Within ML-DFT (r2SCAN), NpNbO4 [C2/c, #15] is found to have a lead of parallel spins over the best other order of -6 meV per magnetic atom.